Estimates for ideal, clean interfaces

formula, theory, work of separation [J/m²]
Pt₂Si(112) on Au(110), ML-predicted r2SCAN+rVV10, 2.9
AlSb(111)A on cubic CdS(111)A, ML-predicted r2SCAN+rVV10, 1.2